Calculated results with some random noise added

Task: estimate the approximate hybrid DFT (HSE06) result for Sr on Hf's site next to Y on Hf's site in HfO2 (Pca21).
Answer: binding energy (positive if they attract) (between neutral defects) 0.74 eV